1. germanium-silicon-antimony-selenium-sulfur glass (10 at.% Ge, 8 at.% Si, 20 at.% Sb, 13 at.% Se and 49 at.% S): ML-HSE06 hybrid DFT (remark: a learned potential made the glass) estimated energy gap excluding band tails 2.66 eV
2. GaPdF7 in P-1: ML-HSE06 hybrid DFT estimated energy band gap 3.02 eV
3. Pm-3m ScPt(110) on top of C2/m CuAl(001): ML-r2SCAN+rVV10 (remark: this method failed a lab check) work per unit area to separate the interface into two free surfaces 2.81 J m⁻²
4. germanium-silicon-arsenic-selenium-sulfur glass (6 at.% Ge, 9 at.% Si, 29 at.% As, 22 at.% Se and 34 at.% S): ML-HSE06 hybrid DFT (remark: a learned potential made the glass) estimated energy gap excluding band tails 2.59 eV
5. NaLaN4H8 in Cc: ML-r2SCAN meta-GGA m_h* 5.5 m_0
6. Si20.5Al10.4Y5O64.1 glass: an ML model of a learned potential mass density 2.77 g/cm³
7. Mg2SeS in P-4m2: ML-r2SCAN meta-GGA (remark: without LO-TO splitting) highest optical phonon frequency at Γ 336 cm-1
8. Si2Ta5 in P63/mmc, (0001) surface: an ML model of the study of adsorption in HSE06 (starting from r2SCAN+rVV10's structures) E_ads of CO (HSE06) -2.85 eV
9. Pt4Ag7GaIn9Hf2 in P1: ML-r2SCAN meta-GGA bulk modulus B 103 GPa
10. Al4Sr3Ba3O12 in Cmme: ML-r2SCAN+U estimated energy band gap 4.22 eV
11. AlGaCdS4 in I-4: ML-HSE06 hybrid DFT estimated energy band gap 3.67 eV
12. Pt4MgV in Pmmm: ML-r2SCAN meta-GGA E_f -0.64 eV per atom
13. SnCdSb2 in I-42d: ML-r2SCAN meta-GGA shear modulus G 20.2 GPa
14. LaSb(PO4)2 in P-1, (13-2) surface, from the bulk band edges: ML-r2SCAN+U valence band maximum below the vacuum level 7.44 eV
15. germanium-arsenic-tellurium-selenium glass (5 at.% Ge, 5 at.% As, 80 at.% Te and 10 at.% Se): ML-r2SCAN with HSE06's shift (remark: a learned potential made the glass; this method failed a lab check) estimated Tauc-plot optical bandgap 0.58 eV
16. IrTe2 on 4H-SiC(000-1): ML-r2SCAN with HSE06 band edges (remark: this method failed a lab check) n-SBH 1.64 eV
17. germanium(001)–ZrGa2 interface: ML-r2SCAN with HSE06 band edges (remark: this method failed a lab check) n-SBH 0.40 eV
18. AlV2Ni2BiO6 in P-1: ML-r2SCAN+U+rVV10 (remark: without LO-TO splitting) highest optical phonon frequency at Γ 702 cm-1
19. ZnGeF4 in P-1: ML-r2SCAN meta-GGA r2SCAN-calculated ε_inf 2.80
20. TlHgHoSm in F-43m, Hg–Tl exchange defect, charge: 0: ML-r2SCAN meta-GGA antisite pair formation energy (nearby sites) -0.01 eV
21. NpYKSe4 in Imma: ML-HSE06 hybrid DFT estimated energy band gap 2.10 eV
22. zinc oxide (0001)–titanium hydride interface: ML-r2SCAN with HSE06 band edges (remark: this method failed a lab check) n-SBH -0.45 eV
23. Mn3Te2S2 in C2/m: ML-r2SCAN meta-GGA ω_p 2.40 eV
24. ScGaSi in Cmcm, (151) surface: ML-BEEF-vdW, on RPBE's structures O adsorption energy (BEEF-vdW) -1.48 eV
25. YC6N9 in Cmcm, C–N exchange defect, charge: 0: ML-r2SCAN meta-GGA antisite pair formation energy (nearby sites) 2.01 eV
26. arsenic-antimony-tellurium-selenium glass (24 at.% As, 9 at.% Sb, 49 at.% Te and 18 at.% Se): ML-r2SCAN+D3 (remark: a learned potential made the glass) estimated energy gap excluding band tails 1.07 eV
27. RaTe2 in C2/c: ML-r2SCAN+rVV10 m_h* 0.83 m_0
28. P63/mmc PdTe(10-10) on Fm-3m MgO(100): ML-r2SCAN+rVV10 (remark: this method failed a lab check) work per unit area to separate the interface into two free surfaces 0.37 J m⁻²
29. BaBF5 in P21/m: ML-HSE06 hybrid DFT high-frequency dielectric constant 2.05
30. LaF3 in P63/m: ML-r2SCAN+rVV10 (remark: without LO-TO splitting) highest optical phonon frequency at Γ 425 cm-1
31. EuFrCl3 in Cmc21: ML-r2SCAN+rVV10 estimated energy band gap 0.84 eV
32. AuPdCa in Pnma, Pd–Au exchange defect, charge: 0: ML-r2SCAN meta-GGA antisite pair formation energy (nearby sites) 0.37 eV